Surrogate-model predictions

{"compound": "GaAs", "system": "diffusing S interstitials in charge state +1, zinc-blende", "method": "surrogate HSE06", "rate-limiting migration barrier [eV]": 1.11}
{"compound": "Al2O3", "space_group": "R-3c", "system": "Sb in interstitial configuration [+1], corundum", "method": "ML-estimated HSE06", "migration barrier [eV]": 1.99}
{"compound": "WS2", "system": "La on interstitial sites, q = +3, bulk 2H", "method": "ML-predicted r2SCAN", "long-range migration barrier [eV]": 1.5}
{"compound": "SiC", "system": "K_C with a neighbouring V_C carrying total charge -1, 4H", "method": "ML-estimated r2SCAN", "activation energy for migration [eV]": 4.62}